Predictions of a model fitted to DFT for known or invented materials (not first-principles results)

Bi0.5Y0.5ScO3/KTaO3 interface, (001) orientation, at the in-plane lattice constant of CaSnO3; an ML model of a dielectric-dependent hybrid+SOC (remark: this method failed a lab check); CBO (second layer relative to the first layer) -1.44 eV
Sr0.5Ca0.5TiO3/LaAlO3 on KTaO3(001); an ML model of a dielectric-dependent hybrid+SOC (remark: this method failed a lab check); CBO (second layer relative to the first layer) 1.54 eV
β-Al0.5In0.25Ga1.25O3/β-Al1.5In0.25Ga0.25O3 interface, (010) orientation, at the in-plane lattice constant of β-Ga2O3; an ML model of a dielectric-dependent hybrid+SOC (remark: this method failed a lab check); CBO (second layer relative to the first layer) 0.74 eV
β-Al0.5In0.25Ga1.25O3/β-Ga0.5Al1.5O3 interface, (−201) orientation, at the in-plane lattice constant of β-Al0.5In0.25Ga1.25O3; an ML model of a dielectric-dependent hybrid+SOC (remark: this method failed a lab check); CBO (second layer relative to the first layer) 0.87 eV
Pb0.5Ca0.5TiO3/BiY0.75Al0.25O3 interface, (001) orientation, at the in-plane lattice constant of LaAlO3; an ML model of a dielectric-dependent hybrid+SOC (remark: this method failed a lab check); CBO (second layer relative to the first layer) 1.03 eV
PbHf0.25Sn0.75O3/SrZrO3 on KTa0.25Nb0.75O3(001); an ML model of a dielectric-dependent hybrid+SOC (remark: this method failed a lab check); CBO (second layer relative to the first layer) 1.64 eV
β-Ga1.5In0.5O3/β-Ga2O3 interface, (−201) orientation, at the in-plane lattice constant of β-Ga2O3; an ML model of a dielectric-dependent hybrid+SOC (remark: this method failed a lab check); CBO (second layer relative to the first layer) 0.17 eV
BaTi0.5Sn0.5O3/PbHf0.25Zr0.75O3 interface, (001) orientation, at the in-plane lattice constant of LaScO3; an ML model of a dielectric-dependent hybrid+SOC (remark: this method failed a lab check); CBO (second layer relative to the first layer) -0.47 eV